strontium germanate/Ba0.5Sr0.5Zr0.75Hf0.25O3 heterojunction on a (001) Ba0.5Pb0.5HfO3 substrate by an ML model of a dielectric-dependent hybrid+SOC (remark: this method failed a lab check) => electron barrier from SrGeO3 into Ba0.5Sr0.5Zr0.75Hf0.25O3 3.09 eV
β-Al1.5Ga0.5O3/β-Al1.5In0.5O3 on β-Al0.75In0.25GaO3(010) by an ML model of a dielectric-dependent hybrid+SOC (remark: this method failed a lab check) => electron barrier from β-Al1.5Ga0.5O3 into β-Al1.5In0.5O3 -0.67 eV
strontium zirconate/BaxSr1−xZrO3 (x = 0.5) heterojunction on a (001) LSAT substrate by an ML model of a dielectric-dependent hybrid+SOC (remark: this method failed a lab check) => electron barrier from SrZrO3 into Ba0.5Sr0.5ZrO3 -0.36 eV
strontium titanate/YxBi1−xGaO3 (x = 0.5) heterojunction on a (001) SrZrO3 substrate by an ML model of a dielectric-dependent hybrid+SOC (remark: this method failed a lab check) => electron barrier from SrTiO3 into Y0.5Bi0.5GaO3 1.16 eV
β-Al1.5In0.25Ga0.25O3/β-Al1.25Ga0.75O3 on β-Al0.25In0.25Ga1.5O3(−201) by an ML model of a dielectric-dependent hybrid+SOC (remark: this method failed a lab check) => electron barrier from β-Al1.5In0.25Ga0.25O3 into β-Al1.25Ga0.75O3 -0.03 eV
SrxPb1−xTiO3 (x = 0.5)/potassium niobate heterojunction on a (001) SrHfO3 substrate by an ML model of a dielectric-dependent hybrid+SOC (remark: this method failed a lab check) => electron barrier from Sr0.5Pb0.5TiO3 into KNbO3 -0.49 eV
BaxPb1−xHfO3 (x = 0.5)/SrxPb1−xZrO3 (x = 0.5) heterojunction on a (001) K0.5Na0.5NbO3 substrate by an ML model of a dielectric-dependent hybrid+SOC (remark: this method failed a lab check) => electron barrier from Ba0.5Pb0.5HfO3 into Sr0.5Pb0.5ZrO3 0.59 eV
lead metastannate/KNbxSb1−xO3 (x = 0.75) heterojunction on a (001) Ba0.5Pb0.5ZrO3 substrate by an ML model of a dielectric-dependent hybrid+SOC (remark: this method failed a lab check) => electron barrier from PbSnO3 into KNb0.75Sb0.25O3 -0.51 eV
β-(AlxIn1−x)2O3 (x = 0.75)/β-Al1.25In0.25Ga0.5O3 heterojunction on a (010) β-Al0.5Ga1.5O3 substrate by an ML model of a dielectric-dependent hybrid+SOC (remark: this method failed a lab check) => electron barrier from β-Al1.5In0.5O3 into β-Al1.25In0.25Ga0.5O3 -0.04 eV
SrHfxSn1−xO3 (x = 0.5)/KxAg1−xTaO3 (x = 0.5) heterojunction on a (001) PbHfO3 substrate by an ML model of a dielectric-dependent hybrid+SOC (remark: this method failed a lab check) => electron barrier from SrHf0.5Sn0.5O3 into K0.5Ag0.5TaO3 -2.39 eV
PbGeO3/NaSbO3 on SrHf0.5Ge0.5O3(001) by an ML model of a dielectric-dependent hybrid+SOC (remark: this method failed a lab check) => electron barrier from PbGeO3 into NaSbO3 0.63 eV
lanthanum scandate/LaxBi1−xScO3 (x = 0.5) heterojunction on a (001) KTaO3 substrate by an ML model of a dielectric-dependent hybrid+SOC (remark: this method failed a lab check) => electron barrier from LaScO3 into La0.5Bi0.5ScO3 -1.50 eV
La0.5Y0.5Al0.5Sc0.5O3/Ba0.5Ca0.5Sn0.25Ge0.75O3 heterojunction on a (001) BiScO3 substrate by an ML model of a dielectric-dependent hybrid+SOC (remark: this method failed a lab check) => electron barrier from La0.5Y0.5Al0.5Sc0.5O3 into Ba0.5Ca0.5Sn0.25Ge0.75O3 -3.97 eV
Y0.5Bi0.5ScO3/KTaO3 on PrScO3(001) by an ML model of a dielectric-dependent hybrid+SOC (remark: this method failed a lab check) => electron barrier from Y0.5Bi0.5ScO3 into KTaO3 -1.26 eV
BaxPb1−xSnO3 (x = 0.5)/potassium niobate heterojunction on a (001) La0.5Y0.5Ga0.75In0.25O3 substrate by an ML model of a dielectric-dependent hybrid+SOC (remark: this method failed a lab check) => electron barrier from Ba0.5Pb0.5SnO3 into KNbO3 -0.46 eV
β-Al0.25In0.25Ga1.5O3/β-AlInxGa1−xO3 (x = 0.25) heterojunction on a (001) β-Al0.25Ga1.75O3 substrate by an ML model of a dielectric-dependent hybrid+SOC (remark: this method failed a lab check) => electron barrier from β-Al0.25In0.25Ga1.5O3 into β-AlIn0.25Ga0.75O3 0.53 eV
La0.5Bi0.5Ga0.5Sc0.5O3/Y0.5Bi0.5Sc0.25Lu0.75O3 heterojunction on a (001) KTa0.5Nb0.5O3 substrate by an ML model of a dielectric-dependent hybrid+SOC (remark: this method failed a lab check) => electron barrier from La0.5Bi0.5Ga0.5Sc0.5O3 into Y0.5Bi0.5Sc0.25Lu0.75O3 0.67 eV
potassium niobate/BaSnxTi1−xO3 (x = 0.25) heterojunction on a (001) BaSn0.25Ti0.75O3 substrate by an ML model of a dielectric-dependent hybrid+SOC (remark: this method failed a lab check) => electron barrier from KNbO3 into BaSn0.25Ti0.75O3 0.50 eV
SrSnxTi1−xO3 (x = 0.25)/lead metastannate heterojunction on a (001) AgTaO3 substrate by an ML model of a dielectric-dependent hybrid+SOC (remark: this method failed a lab check) => electron barrier from SrSn0.25Ti0.75O3 into PbSnO3 0.02 eV
CaZrO3/PbTi0.5Ge0.5O3 on SrSn0.5Ti0.5O3(001) by an ML model of a dielectric-dependent hybrid+SOC (remark: this method failed a lab check) => electron barrier from CaZrO3 into PbTi0.5Ge0.5O3 -1.66 eV
barium stannate/NaxAg1−xTaO3 (x = 0.5) heterojunction on a (001) SrSnO3 substrate by an ML model of a dielectric-dependent hybrid+SOC (remark: this method failed a lab check) => electron barrier from BaSnO3 into Na0.5Ag0.5TaO3 0.94 eV
CaxPb1−xTiO3 (x = 0.5)/BaxPb1−xSnO3 (x = 0.5) heterojunction on a (001) Y0.5Bi0.5Al0.25Sc0.75O3 substrate by an ML model of a dielectric-dependent hybrid+SOC (remark: this method failed a lab check) => electron barrier from Ca0.5Pb0.5TiO3 into Ba0.5Pb0.5SnO3 -0.28 eV
LaScO3/PbSnO3 on La0.5Bi0.5LuO3(001) by an ML model of a dielectric-dependent hybrid+SOC (remark: this method failed a lab check) => electron barrier from LaScO3 into PbSnO3 -2.58 eV
LaGaxY1−xO3 (x = 0.5)/BaxPb1−xTiO3 (x = 0.5) heterojunction on a (001) SrTiO3 substrate by an ML model of a dielectric-dependent hybrid+SOC (remark: this method failed a lab check) => electron barrier from LaGa0.5Y0.5O3 into Ba0.5Pb0.5TiO3 -3.39 eV